Properties predicted by machine learning for materials that may not exist (not calculations).

Within ML-r²SCAN+rVV10, I4/mmm Ba2ZrO4(001) on Fm-3m NaI(100) (remark: this method failed a lab check) is found to have a work of separation of 0.5 J/m².
cubic potassium selenide (110)/cubic zinc aluminate (100) was studied in ML-r²SCAN+rVV10 (remark: this method failed a lab check), where its work of separation equals 1.4 J/m².